Read every value below as a machine-learned estimate of what the stated method would give, not as a calculation or measurement. Some random noise has been added.

In the ML-predicted r2SCAN+rVV10 description of the Pb(001)/Y2SiO5(001) (X2 oxyorthosilicate structure) junction incorporating 5.5e14 atoms/cm² of B (remark: this method failed a lab check: a work of adhesion's change between two substrates), the work of separation is 0.57 J/m².
The ML-predicted r2SCAN interfacial work of separation for the K(110)/rock salt-type TiN(110) interface with N at a dose of 4.4e14 cm^-2 (remark: not checked against measurements) is 1.66 J/m².
ML-predicted r2SCAN+rVV10 | matlockite-type BiOCl(001) coated with Pt(001), with Mg impurities at 1.3e15 cm⁻² at the boundary (remark: this method failed a lab check: a work of adhesion's change between two substrates) | relaxed film-substrate work of separation | 0.94 J/m2
If ML-predicted r2SCAN is used for the Rh(111)/rock salt-type MgO(110) interface with a sheet density of 4.8e14 Zr atoms per cm² (remark: not checked against measurements), the resulting relaxed separation work is 2.33 J/m2.
Checked the ML-predicted r2SCAN+rVV10 relaxed separation energy per unit area for Cu(111) on B-ended aluminium diboride-type ZrB2(0001) with H at a dose of 4.9e14 cm^-2 where the two meet (remark: this method has passed no lab check, and failed one on pairs that react) and got 2.78 J/m2.
If ML-predicted r2SCAN is used for Ni(001)/Pd-ended PdCoO2(0001) (delafossite structure) with 9.4 atoms of C per square nanometre between film and substrate (remark: not checked against measurements), the resulting film-substrate work of separation (including relaxation, with the impurity remaining on the surface where it is more stable) is 3.7 J/m2.
The ML-predicted r2SCAN+rVV10 interfacial work of separation (both surfaces relaxed, impurity retained by the one that binds it more strongly) for a layer of Pb(001) on a substrate of Sn-ended Zr2SnC(0001) (211 MAX structure) with 2.2e14 F atoms per square centimetre sandwiched between them (remark: this method has passed no lab check, and failed one on pairs that react) is 1.20 J/m².
ML-predicted r2SCAN+rVV10 predicts the relaxed work of separation (impurity left on the energetically preferred surface) for the Zn(0001)/Ta2C(01-12) (anti-CdI2 structure) interface after the addition of 8.8e14 Mg atoms per square centimetre (remark: this method has passed no lab check, and failed one on pairs that react) to be 1.94 J/m².
Result for the RuAl(110)/NaCl(110) (rock salt structure) interface with 9.1e14 atoms/cm² of N (remark: not checked against measurements), ML-predicted r2SCAN level, relaxed work of separation (cost per unit area of detaching the film, with the impurity on the more favourable face): 0.1 J/m².
Applied to the Cu(001)-on-CaF2(111) (fluorite structure) interface carrying 10.5 atoms of O per square nanometre (remark: this method failed a lab check: a work of adhesion's change between two substrates), ML-predicted r2SCAN+rVV10 gives the work of separation (relaxed, with the impurity staying on whichever surface gives the lower energy) as 0.4 J/m2.
As for the Bi(0001)/Mo-ended MoB2(0001) (rhombohedral MoB2 structure) boundary decorated with F impurities at 1.1e15 cm⁻² (remark: this method has passed no lab check, and failed one on pairs that react), the separation energy per unit area (after relaxation, impurity kept on the side that minimizes the energy) with ML-predicted r2SCAN+rVV10 comes out at about 0.47 J/m2.
